## F2MnNp2O8Zn3 in Cc, #9
ML-r2SCAN and HSE06 results
high-frequency relative permittivity: 4.08

## BaTiP2S8 in P-3
ML-hybrid DFT (HSE06) results
high-frequency relative permittivity: 7.21

## C10H6Ag2N10O6 in C2/c, #15
ML-DFT (r2SCAN) results
ε_∞ (r2SCAN): 3.84

## Rb2AgBi9F30 in Fm-3m
ML-r2SCAN0 results
high-frequency relative permittivity: 2.76

## RbInSi3P2S14 in Fmmm
ML-DFT (r2SCAN) results
ε_∞ (r2SCAN): 4.13

## Ra3V2O7 in Cm
ML-hybrid DFT (HSE06) results
high-frequency relative permittivity: 4.55

## K2Se3Zr in Fdd2, #43
ML-DFT (r2SCAN) results
high-frequency relative permittivity: 4.64

## As3LiSn2 in Cc, #9
ML-DFT (r2SCAN) results
high-frequency relative permittivity: 12.0

## Ca6Li5Mg3O14Sb in P2_1/c, #14
ML-hybrid DFT (HSE06) results
high-frequency relative permittivity: 3.21

## FeMnMo6O9Se12V4 in C2, #5
ML-hybrid DFT (HSE06) results
high-frequency relative permittivity: 9.9

## CsRbSi2Te4 in C2/m
ML-DFT (r2SCAN) results
ε_∞ (r2SCAN): 4.72

## Ca2GaAlO6 in C2/m
ML-PBEsol+U results
high-frequency relative permittivity: 4.42